Estimated by a model fitted to DFT

TiAl3(101) [I4/mmm] covered by Li(100) [Im-3m] by ML-r²SCAN+rVV10 -> interface separation energy 2.06 J/m^2
SrTl(111) [Pm-3m] covered by Ta5Si3(110) [I4/mcm] by ML-r²SCAN+rVV10 -> interface separation energy 2.25 J/m^2
Li(100) [Im-3m] covered by Nb3Sn(110) [Pm-3n] by ML-r²SCAN+rVV10 -> interface separation energy 2.03 J/m^2
BaCu2Se2(101) [Pnma] covered by YbPd(111) [Pm-3m] by ML-r²SCAN+rVV10 (remark: this method failed a lab check: work of separation) -> interface separation energy 1.74 J/m^2
ZnO2H2(101) [P212121] covered by Mo5Si3(100) [I4/mcm] by ML-r²SCAN+rVV10 (remark: this method failed a lab check: work of separation) -> interface separation energy 1.57 J/m^2
BaTe3(100) [P-421m] covered by Pd3Sn(100) [Pm-3m] by ML-r²SCAN+rVV10 (remark: this method failed a lab check: work of separation) -> interface separation energy 2.14 J/m^2
Cs2TeCl6(111) [Fm-3m] covered by Ge4As2Te7(0001) [R-3m] by ML-r²SCAN+rVV10 -> interface separation energy 0.21 J/m^2
NdOBr(001) [P4/nmm] covered by SrRuO3(010) [Pnma] by ML-r²SCAN+rVV10 (remark: this method failed a lab check: work of separation) -> interface separation energy 0.65 J/m^2